These calculated values have been blurred a little, so none is exact.

If approximate r²SCAN is used for migration of the Co interstitial in AlN (aluminum nitride) (P6$_3$mc, wurtzite, q = +1, unpaired electrons: 2), the resulting upper bound to the energy barrier for migration in three dimensions is 2.8 eV.
The approximate r²SCAN prediction for the energy of the highest-lying transition state in which the impurity atom moves of v$_{\mathrm{Mg}}$-mediated Ca$_{\mathrm{Mg}}$ diffusion in MgO (magnesium oxide) (Fm$\bar{3}$m, rock-salt, q = -2) is about 2.87 eV.
The band offset VBM(film) − VBM(substrate) that approximate r²SCAN+rVV10 with HSE06 band edges assigns to P-4m2 Ga2AsP(001) [zincblende (100)] on F-43m BeSe(100) is 0.96 eV.
For a H interstitial complexed with an Al dopant on a Mg site (H$_{\mathrm{i}}$–Al$_{\mathrm{Mg}}$) in B1 magnesium oxide, the approximate HSE E$_{bind}$ for neutral pair from neutral constituents (positive if bound) is about 3.11 eV.
The approximate HSE prediction for the (+/0) donor level above the valence band of a N dopant on an O site complexed with a Ga dopant on a Si site (N$_{\mathrm{O}}$–Ga$_{\mathrm{Si}}$) in α-quartz silica (P3$_2$21) is 1.95 eV.
System: a Hf dopant on an In site complexed with a Hf dopant on an In site (Hf$_{\mathrm{In}}$–Hf$_{\mathrm{In}}$) in InGaZnO$_4$ (IGZO) (P2/m, an ordered alloy); functional: approximate r²SCAN; E$_{bind}$ for (Hf$_{\mathrm{In}}$–Hf$_{\mathrm{In}}$)$^{2+}$ from Hf$_{\mathrm{In}}^{+}$ + Hf$_{\mathrm{In}}^{+}$ (positive if bound): about 0.02 eV.
System: a Ta$_2$Si/Si(111) Schottky junction, with Be segregated at the interface (remark: this method failed its lab check); functional: approximate r²SCAN with HSE06 band edges; Φ$_{Bp}$: 1.19 eV.
System: an YIr$_2$/AlGaN$_2$(000$\bar{1}$) Schottky junction (remark: this method failed its lab check); functional: approximate r²SCAN with HSE06 band edges; Φ$_{Bp}$: about 3.52 eV.
Here the ΔSBH for electrons for the P-doped a-Ti$_{0.50}$Si$_{0.50}$/Si contact (wide-cell sample 5, dopant on Si site 7 in plane 4, with 4 Si neighbors) is given by approximate HSE06 (Ansatz, unrelaxed) as about -0.63 eV.
In approximate HSE, the 3D migration barrier associated with N migration by the vacancy mechanism in SiC (F-43m, 3C, on Si's site, paired with a vacancy of Si, charge +1, unpaired electrons: 2) (remark: In r2SCAN a form with the empty site further from the guest, or the host further rearranged, lies up to 0.4 eV below the lowest compact form; In r2SCAN the search met a form with two or more host atoms on other elements' sites, 6.0 eV under the path's top; The r2SCAN search in 128 sites also met a path whose top is at only about 4.5 eV) is 6.00 eV.
The short answer is that the approximate HSE06 + SOC segregation energy relative to the bulk for Ga substituting for Si in plane 3 (site 1, 4 Si neighbors) at the a-Ti$_{0.50}$Si$_{0.50}$/Si interface, sample 2 is about -1.20 eV.
Checked the approximate HSE E$_{bind}$ for neutral pair from neutral constituents (positive if bound) for La on Hf's site next to P on Si's site in HfSiO4 (I41/amd) and got about 6.70 eV.
Next is the P_Si defect coordinated to 2 Ge and 2 Si at site 2 in plane 3 of Si$_{0.5}$Ge$_{0.5}$/a-Ti$_{0.62}$(Si,Ge)0.38 junction sample 1, where approximate r²SCAN (VASP, unrelaxed) puts the segregation energy relative to the bulk at about -0.8 eV.
Note that the approximate r²SCAN (0/2−) transition level above the valence band for a native O interstitial complexed with a Si dopant on a Hf site (O$_{\mathrm{i}}$–Si$_{\mathrm{Hf}}$) in m-hafnium oxide is 1.61 eV.
